Properties predicted by machine learning (not calculations)

crystal	symmetry	theory	mh [m_e]
CsMgAsCl6	#149	ML-r²SCAN+rVV10	19.8
PdSiSe3	#160	ML-DFT-r2SCAN	1.03